* Pd in Rh at 800 K: ML-DFT (r2SCAN) Gibbs free energy of grain boundary segregation -0.24 eV
* Au in the Pt matrix (T = 550 K): ML-DFT (r2SCAN) Gibbs free energy of grain boundary segregation -0.17 eV